Within ML-r²SCAN+rVV10, Rh(111) bonded to TaN-ended TaN(10−11) (tungsten carbide structure) (remark: this method failed a lab check) is found to have a W_sep of 4.20 J/m^2.
Within ML-r²SCAN+rVV10, Au(001) bonded to ZnF2(100) (rutile type) (remark: this method failed a lab check) is found to have a W_sep of 0.39 J/m^2.
Within ML-r²SCAN+rVV10, Sn(100) bonded to BeAl2O4(100) (olivine type) (remark: this method failed a lab check) is found to have a W_sep of 0.93 J/m^2.
Within ML-r²SCAN+rVV10, Pd(111) on Al-ended Ti3AlC2(0001) (312 MAX structure) (remark: this method failed a lab check) is found to have a W_sep of 4.60 J/m^2.
Within ML-r²SCAN+rVV10, Cd(0001) bonded to N-ended Ti3AlN(001) (antiperovskite type) (remark: this method failed a lab check) is found to have a W_sep of 1.38 J/m^2.
W(110) on LaInO3(001) (orthorhombic perovskite structure) was studied in ML-r²SCAN+rVV10 (remark: this method failed a lab check), where its W_sep equals 2.84 J/m^2.
Within ML-r²SCAN+rVV10, Ag(111) bonded to Mg-ended MgB2(0001) (aluminium diboride type) (remark: this method failed a lab check) is found to have a W_sep of 2.23 J/m^2.
Au(001) bonded to GaPO4(01−12) (berlinite type) was studied in ML-r²SCAN+rVV10 (remark: this method failed a lab check), where its W_sep equals 0.59 J/m^2.